Estimated by a model fitted to DFT

estimated HSE06 gives the hafnium-arsenic pair (Hf_Ga–As_Ga) in monoclinic Ga₂O₃ (remark: shallow levels aren't counted) a (+3/+1) CTL above the VBM of 2.49 eV.
ML-estimated HSE06 predicts that the chromium-chromium pair (Crᵢ–Crᵢ) in 2H-AlN (remark: shallow levels aren't counted) has a (+1/0) CTL above the VBM of 3.83 eV.
surrogate HSE06 predicts that the fluorine-molybdenum pair (Fᵢ–Mo_La) in hexagonal La₂O₃ (remark: shallow levels aren't counted) has a (0/-1) CTL above the VBM of 3.99 eV.
surrogate HSE06 gives La on Hf's site next to interstitial Co in monoclinic HfO2 in P21/c (remark: shallow levels aren't counted) a (+1/0) CTL above the VBM of 3 eV.